Calculated results with some random noise added

Task: estimate the approximate HSE06 result for an O interstitial beside an Al atom occupying a Si site in 4H-SiC.
Answer: transition level for 0/-1 relative to the VBM 1.07 eV

Q: What does approximate HSE06 give for N at a site normally held by O with Si occupying one Al site as its nearest neighbour in θ-Al2O3?
A: The transition level above valence band (+1/0) is 1.7 eV.

Task: estimate the approximate HSE06 result for P at a Si site paired with Ti at a Hf site in HfSiO4 in I41/amd.
Answer: transition level above valence band (-1/-2) 6.33 eV

Q: What does approximate HSE06 give for S on O's site next to Zr on Si's site in α-quartz SiO2?
A: The E(0/-1) − E_VBM is 7.22 eV.

Task: estimate the approximate HSE06 result for interstitial C next to interstitial N in silicon.
Answer: transition level for 0/-1 relative to the VBM 0.56 eV

Task: estimate the approximate HSE06 result for a vacancy left by a missing N atom paired with Be at a site normally held by B at nearest-neighbour distance in c-BN.
Answer: position of the 0/-1 level above the VBM 5.59 eV

Task: estimate the approximate HSE06 result for a nearest-neighbor pair of a germanium atom occupying a silicon site and carbon replacing a nitrogen atom in β-Si3N4.
Answer: 0/-1 thermodynamic level (from VBM) 1.99 eV

Q: What does approximate HSE06 give for substitutional Ta on the Hf sublattice beside N replacing an O atom in HfZrO4 in Pc (an ordered alloy)?
A: The 0/-1 charge-state transition energy above the VBM is 5.43 eV.

Task: estimate the approximate HSE06 result for a vacancy on the Se site next to a W vacancy in 2H-WSe2 in P63/mmc (remark: v_Se–v_W(-3) may not be converged; the host may rearrange around v_Se–v_W(-2)).
Answer: transition level above valence band (-2/-3) 1.73 eV

Q: What does approximate HSE06 give for Mg at a Zr site beside Ga replacing a Zr atom in monoclinic ZrO2 (remark: the host may rearrange around Ga_Zr–Mg_Zr(-1))?
A: The thermodynamic -1/-3 level above the valence band is 1.97 eV.

Task: estimate the approximate HSE06 result for a vacancy left by a missing In atom in the first coordination shell of the C-on-P substitution in zinc-blende InP in F-43m (remark: C_P–v_In(0) can rearrange into a lower defect; C_P–v_In can rearrange into a lower defect).
Answer: ε(0/-3) − E_V 1.22 eV

Q: What does approximate HSE06 give for the nearest-neighbour configuration of the V_La defect and Hf on the Al sublattice in rhombohedral LaAlO3 (remark: the host may rearrange around Hf_Al–v_La(+2); a lower state of Hf_Al–v_La(+2) may be missing; the host may rearrange around Hf_Al–v_La(0))?
A: The +2/0 level, VBM-referenced is 0.08 eV.

Q: What does approximate HSE06 give for the S_N-H_i pair in wurtzite GaN?
A: The thermodynamic charge transition level (+2/0) from the valence band is 1.66 eV.

Task: estimate the approximate HSE06 result for N on the O site next to Si at a Sc site in bixbyite Sc2O3 (remark: N_O–Si_Sc(+6) may not be converged; the host may rearrange around N_O–Si_Sc(+6)).
Answer: +6/+5 level relative to the VBM 0.5 eV

Q: What does approximate HSE06 give for a nearest-neighbor pair of substitutional N on the O sublattice and a N_O substitution in bixbyite Y2O3 (remark: N_O–N_O(+4) may not be converged; the host may rearrange around N_O–N_O(+4))?
A: The +4/+3 level relative to the VBM is 1.29 eV.

Task: estimate the approximate HSE06 result for a nearest-neighbor pair of a vacancy on the O site and S in place of one O atom in monoclinic HfO2 (remark: a level of S_O–v_O may be missing).
Answer: thermodynamic +1/0 level above the valence band 4.74 eV